Estimates, from a fitted model

# ML-estimated bandgap [electron-volts]; ML-estimated coefficient of thermal conductivity [W/(m K)]; ML-estimated characteristic Debye temperature [K]; ML-estimated Young modulus [GPa]
In0.58Ga0.42Sb0.44As0.56, 0.40 4.4 247 73
Er3GaSe0.36S5.64, 2.68 1.4 281 90
K2TiTeO6, 2.87 5.0 569 220
Sr2.4Ba0.6Ge2Al6O16, 5.75 2.3 500 130
Cs2SnI5.8Br0.2, 1.29 0.39 99.5 13
Cu0.02Ni0.98O, 3.63 24 585 230
SbGe, 0.63 18 218 59
AgTl(OSe3)2, 1.86 0.65 152 27